Estimates for ideal, clean interfaces

ML-r2SCAN+rVV10 gives hexagonal LaBr₃(112̄0) on a β-Li₃Sb(100) substrate a work of separation of 0.51 J/m².
ML-r2SCAN+rVV10 predicts that P6/mmm HfB2(10-11) on Pm-3m SrTl(100) has a work of separation of 1.92 J/m².
ML-r2SCAN+rVV10 predicts that hexagonal GaN(101̄0) on a zircon-type NbBO₄(110) substrate has a work of separation of 0.93 J/m².
ML-r2SCAN+rVV10 gives cubic Fe₃O₄(100) on a body-centered cubic V(100) substrate a work of separation of 4.44 J/m².
ML-r2SCAN+rVV10 gives face-centered cubic Ni(100) on an orthorhombic CaB₂O₄(001) substrate (remark: this method failed a lab check: work of separation) a work of separation of 0.87 J/m².
ML-r2SCAN+rVV10 gives cubic ZnGa₂O₄(100) on a layered hexagonal MgMoN₂(101̄2) substrate a work of separation of 2.23 J/m².
ML-r2SCAN+rVV10 gives ReO3-type ScF₃(110) on a monoclinic TiS₃(101̄) substrate a work of separation of 0.41 J/m².
ML-r2SCAN+rVV10 gives monoclinic Nb₆C₅(111̄) on an α-Al(111) substrate a work of separation of 3.07 J/m².
ML-r2SCAN+rVV10 gives cubic CaO(100) on a rhombohedral NiTiO₃(101̄1) substrate a work of separation of 1.06 J/m².
ML-r2SCAN+rVV10 gives tetragonal Hf₃Si₂(110) on an orthorhombic Sr₃GeO(100) substrate (remark: this method failed a lab check: work of separation) a work of separation of 1.77 J/m².
ML-r2SCAN+rVV10 predicts that pyroxene-type BiGaO₃(100) on a cubic BaS(100) substrate has a work of separation of 0.84 J/m².
ML-r2SCAN+rVV10 predicts that tetragonal FeNi(101) on a tetragonal MnAl(001) substrate has a work of separation of 4.14 J/m².
ML-r2SCAN+rVV10 gives monoclinic BiO₂(111) on a cubic Cs₂TeBr₆(111) substrate a work of separation of 0.33 J/m².
ML-r2SCAN+rVV10 predicts that tetragonal NbP(001) on a sulvanite-type Cu₃TaTe₄(110) substrate (remark: this method failed a lab check: work of separation) has a work of separation of 2.03 J/m².
ML-r2SCAN+rVV10 gives orthorhombic Ta₅B₆(010) on a rutile-type IrO₂(100) substrate a work of separation of 4.13 J/m².
ML-r2SCAN+rVV10 gives Fd-3m YNi2(100) on Fm-3m TiC(100) a work of separation of 2.93 J/m².
ML-r2SCAN+rVV10 gives D8m W₅Si₃(110) on a bct In(110) substrate a work of separation of 2.38 J/m².
ML-r2SCAN+rVV10 gives I4/mmm BaO2(001) on I4/mmm Ba2SnO4(001) a work of separation of 0.46 J/m².
ML-r2SCAN+rVV10 predicts that P4/mmm BaNb4O6(001) on I4/mcm TiSb2(110) has a work of separation of 1.08 J/m².
ML-r2SCAN+rVV10 predicts that P63/mmc Ru(10-10) on P63mc MoN(10-10) has a work of separation of 4.42 J/m².
ML-r2SCAN+rVV10 gives FeB-type TiB(210) on an orthorhombic WTe₂(001) substrate a work of separation of 1.06 J/m².
ML-r2SCAN+rVV10 predicts that cubic YIr₂(100) on a β-Co(111) substrate has a work of separation of 3.6 J/m².
ML-r2SCAN+rVV10 gives hexagonal CuS(0001) on a L12 ScRh₃(110) substrate a work of separation of 2.62 J/m².
ML-r2SCAN+rVV10 predicts that cubic Si(111) on an orthorhombic K₂Se₃(110) substrate has a work of separation of 1.43 J/m².
ML-r2SCAN+rVV10 gives tetragonal SrHCl(001) on a monoclinic AlNbO₄(001) substrate a work of separation of 0.31 J/m².
ML-r2SCAN+rVV10 gives Pm-3n Nb3Sn(100) on Fm-3m SrO(100) (remark: this method failed a lab check: work of separation) a work of separation of 1.61 J/m².
ML-r2SCAN+rVV10 gives P-3m1 Ag2F(10-10) on Pm-3m ThRh3(100) a work of separation of 2.54 J/m².
ML-r2SCAN+rVV10 predicts that the interface between Hf(0001) and Si-ended W₅Si₃(110) (remark: this method has passed no lab check, and failed one on pairs that react) has a work of separation of 3.69 J/m².
ML-r2SCAN+rVV10 gives cubic CoSi₂(110) on a cubic HoTl(110) substrate a work of separation of 2.93 J/m².
ML-r2SCAN+rVV10 gives NaCl-type PaN(100) on a tetragonal Ir₃Si(001) substrate a work of separation of 4.47 J/m².
ML-r2SCAN+rVV10 gives P-6m2 WC(10-11) on Cmce Ga(100) a work of separation of 2.99 J/m².
ML-r2SCAN+rVV10 gives orthorhombic NaAlF₄(010) on a SiO₂(110) (I4̄2d) substrate a work of separation of 0.89 J/m².